| compound | theory | remark | result |
|---|---|---|---|
| LaIn<sub>0.5</sub>Sc<sub>0.5</sub>O<sub>3</sub>/Pb<sub>0.5</sub>Ba<sub>0.5</sub>ZrO<sub>3</sub> interface, strained to SrSnO<sub>3</sub> (001) | an ML model of a dielectric-dependent hybrid + spin-orbit coupling | this method failed a lab check | conduction band offset of Ba<sub>0.5</sub>Pb<sub>0.5</sub>ZrO<sub>3</sub> with respect to LaSc<sub>0.5</sub>In<sub>0.5</sub>O<sub>3</sub> -1.8 eV |
| CaSnO3/PbZr0.75Ti0.25O3 on LaGaO3(001) | an ML model of a dielectric-dependent hybrid + spin-orbit coupling | this method failed a lab check | conduction band offset of PbZr<sub>0.75</sub>Ti<sub>0.25</sub>O<sub>3</sub> with respect to CaSnO<sub>3</sub> -0.4 eV |
| β-Ga<sub>1.25</sub>Al<sub>0.75</sub>O<sub>3</sub>/β-Al<sub>1.25</sub>In<sub>0.25</sub>Ga<sub>0.5</sub>O<sub>3</sub> interface, strained to β-AlGaO<sub>3</sub> (001) | an ML model of a dielectric-dependent hybrid + spin-orbit coupling | this method failed a lab check | conduction band offset of β-Al<sub>1.25</sub>In<sub>0.25</sub>Ga<sub>0.5</sub>O<sub>3</sub> with respect to β-Al<sub>0.75</sub>Ga<sub>1.25</sub>O<sub>3</sub> 0.0 eV |
| Pb<sub>0.5</sub>Ba<sub>0.5</sub>SnO<sub>3</sub>/KNb<sub>0.25</sub>Ta<sub>0.75</sub>O<sub>3</sub> interface, strained to SrGeO<sub>3</sub> (001) | an ML model of a dielectric-dependent hybrid + spin-orbit coupling | this method failed a lab check | conduction band offset of KTa<sub>0.75</sub>Nb<sub>0.25</sub>O<sub>3</sub> with respect to Ba<sub>0.5</sub>Pb<sub>0.5</sub>SnO<sub>3</sub> -0.3 eV |